Formula; Symmetry; Theory; E_coh per atom [eV/atom]
CuGeB8Pd6Rh6; P-3m1; ML-r2SCAN meta-GGA; 5.5